Estimates for ideal, clean interfaces

ML-predicted r²SCAN+rVV10 gives Zr (0001) on a ZnWO₄ (010) (wolframite type) substrate (remark: this method failed a lab check: a work of adhesion's change between two substrates) a work of separation of 2.98 J/m2. ML-predicted r²SCAN+rVV10 predicts that an YIr₂ (100)/YPd₃ (100) junction has a work of separation of 3.44 J/m2. ML-predicted r²SCAN+rVV10 predicts that Li (110) on a TiSi-terminated Ti₅Si₃ (0001) (Mn5Si3 type) substrate (remark: this method has passed no lab check, and failed one on pairs that react) has a work of separation of 1.79 J/m2. ML-predicted r²SCAN+rVV10 predicts that a Pt₂Si (101)/Ba₂CaWO₆ (110) junction (remark: this method failed a lab check: work of separation) has a work of separation of 1.34 J/m2. ML-predicted r²SCAN+rVV10 gives a W₂C (010)/ThIr₅ (0001) junction a work of separation of 5.61 J/m2. ML-predicted r²SCAN+rVV10 predicts that a LuRh₂ (100)/GeAsSe (001) junction (remark: this method failed a lab check: work of separation) has a work of separation of 1.75 J/m2. ML-predicted r²SCAN+rVV10 predicts that a Bi₄Se₃ (0001)/fcc Co (110) junction has a work of separation of 1.99 J/m2. ML-predicted r²SCAN+rVV10 gives Pb (001) on a HfO₂ (100) (polar orthorhombic hafnia structure) substrate (remark: this method failed a lab check: a work of adhesion's change between two substrates) a work of separation of 0.45 J/m2. ML-predicted r²SCAN+rVV10 predicts that Fm-3m Ir(100) on I-43d Y2C3(100) has a work of separation of 3.75 J/m2. ML-predicted r²SCAN+rVV10 predicts that a Ca₂Ta₂O₇ (110)/La₂Zr₂O₇ (110) junction has a work of separation of 2.84 J/m2. ML-predicted r²SCAN+rVV10 gives a Hf (10-11)/Cd (10-11) junction a work of separation of 2.97 J/m2. ML-predicted r²SCAN+rVV10 predicts that a CuGaS₂ (101)/AlP (110) junction has a work of separation of 0.9 J/m2. ML-predicted r²SCAN+rVV10 gives an YPt₃ (111)/PtF₄ (110) junction (remark: this method failed a lab check: work of separation) a work of separation of 2.92 J/m2. ML-predicted r²SCAN+rVV10 gives a Ba₂PCl (10-14)/KCl (100) junction a work of separation of 0.55 J/m2. ML-predicted r²SCAN+rVV10 gives a KPrS₂ (10-14)/LiAlGe (110) junction a work of separation of 0.7 J/m2. ML-predicted r²SCAN+rVV10 gives P6/mmm SrPd5(10-10) on Pm-3m FeNi3(100) a work of separation of 3.69 J/m2.